Surrogate-model predictions

| crystal | symmetry | system | functional | remark | result |
|---|---|---|---|---|---|
| monoclinic HfZrO₄ | Pc | Ag substitutional on Hf complexed with a C substitutional on O, compositionally ordered alloy | ML-estimated HSE06 | - | binding energy Eb (Ag_Hf[3-] + C_O[4+] ⇌ (Ag_Hf–C_O)[+], isolated defects minus complex) 3.73 eV |
| HfO2 | Pca21 | Ba on Hf's site next to a vacancy of O | ML-estimated HSE06 | shallow levels aren't counted | charge-state transition level (2+/0) referenced to the VBM 1 eV |
| cubic Sc₂O₃ | Ia3̄ | Al substitutional on Sc complexed with an I substitutional on O | ML-estimated HSE06 | - | binding energy Eb (Al_Sc[+] + I_O[3+] ⇌ (Al_Sc–I_O)[4+], isolated defects minus complex) 0.85 eV |
| hafnon (HfSiO₄) | - | Na substitutional on Si complexed with a Ni substitutional on Hf | ML-predicted HSE06 | - | binding energy Eb (Na_Si[2-] + Ni_Hf[2-] ⇌ (Na_Si–Ni_Hf)[4-], isolated defects minus complex) -0.09 eV |
| hexagonal BN | - | missing B atom complexed with a Li interstitial defect | ML-estimated HSE06 | - | binding energy Eb (V_B[2-] + Liᵢ[+] ⇌ (V_B–Liᵢ)[-], isolated defects minus complex) 5.18 eV |
| GaSb | F-43m | vanadium migration by the interstitial mechanism, zinc-blende, charge +2 | ML-estimated r²SCAN | - | migration barrier 1.22 eV |
| sinoite (Si₂N₂O) | - | Nb substitutional on Si complexed with a H interstitial defect | estimated HSE06 | - | binding energy Eb (EF at the CBM, isolated defects minus complex) -0.14 eV |
| hexagonal La₂O₃ | - | Ca substitutional on La complexed with a F substitutional on O | estimated HSE06 | shallow levels aren't counted | charge-state transition level (+/0) referenced to the VBM 0.54 eV |
| anatase TiO2 | I41/amd | Mg on Ti's site next to Se on O's site | ML-HSE06 | shallow levels aren't counted | charge-state transition level (6+/4+) referenced to the VBM 1.19 eV |
| α-quartz SiO2 | P3221 | Ba on Si's site next to interstitial Cu | ML-predicted HSE06 | - | binding energy Eb (EF at the CBM, isolated defects minus complex) -0.18 eV |
| B1 MgO | - | Ga substitutional on O complexed with a Ge substitutional on Mg | surrogate HSE06 | - | binding energy Eb (neutral defects, isolated defects minus complex) 2.51 eV |
| α-GaN | - | Be substitutional on Ga complexed with a P substitutional on Ga | ML-estimated HSE06 | - | binding energy Eb (neutral defects, isolated defects minus complex) 3.44 eV |
| diamond cubic Si | - | substitutional As complexed with substitutional Br | ML-predicted HSE06 | shallow levels aren't counted | charge-state transition level (+/0) referenced to the VBM 0.8 eV |
| alpha-Al2O3 | R-3c | Mn on Al's site next to W on Al's site | ML-estimated HSE06 | - | binding energy Eb (neutral defects, isolated defects minus complex) 2.61 eV |
| fluorite CeO₂ | - | Ge substitutional on Ce complexed with a F interstitial defect | surrogate HSE06 | shallow levels aren't counted | charge-state transition level (0/-) referenced to the VBM 1.04 eV |
| monoclinic ZrO₂ | P2₁/c | Fe interstitial migration, q=+2 | ML-predicted HSE06 | - | migration barrier 3.24 eV |